According to ML-r2SCAN with HSE06's shift, amorphous tantalum-niobium-arsenic (59 at.% Ta, 8 at.% Nb and 33 at.% As) (remark: a learned potential made the glass; this method failed a lab check) has an estimated optical band gap E_g from the Tauc plot of 2.75 eV.
At the ML-DFT (r2SCAN) level, Ba2RaTiZnMoO9 (P-1) shows a high-frequency dielectric constant of 4.31.
According to ML-r2SCAN+rVV10, amorphous Al76Nb24 oxide (remark: a learned potential made the glass) has a formation energy per atom (E_form) of -3.12 eV atom⁻¹.
According to ML-DFT (r2SCAN), the AlGaAs2(001)–Zr3In interface has an interfacial energy γ of -0.28 J/m^2.
At the ML-DFT (r2SCAN) level, Nb3BeC (Cmcm) shows a formation energy from the elements of -0.41 eV atom⁻¹.
At the ML-DFT (r2SCAN) level, the (001) face of WRhPt3 (C2/c) shows a DFT-r2SCAN adsorption energy of atomic hydrogen of -0.58 eV.
According to ML-DFT (r2SCAN), the (100) face of GaAl2P3 (Imm2) has an ionization potential (IP) of 5.90 eV.
According to ML-r2SCAN+rVV10, the Ag(001)/Si-ended X1 oxyorthosilicate-type La2SiO5(010) interface (remark: this method failed a lab check) has a W_sep of 0.67 J/m^2.
At the ML-DFT (r2SCAN) level, MnCoGaAl (F-43m) shows a Drude plasma frequency of 4.78 eV.
At the ML-r2SCAN+rVV10 with HSE06 band edges level, the ThN(100) [Fm-3m]/Ag2SO4(011) [Fddd] contact (remark: this method failed a lab check) shows an n-type Schottky barrier of 0.35 eV.
At the ML-r2SCAN+rVV10 level, Ni3P(110) [I-4] on a La2O3(0001) [P-3m1] substrate (remark: this method failed a lab check) shows a W_sep of 1.21 J/m^2.
According to ML-r2SCAN with HSE06 band edges, Mo_Si in magnesium orthosilicate (P1) (remark: further charges may be stable) has a (1+/0) charge transition level above the VBM of 3.49 eV.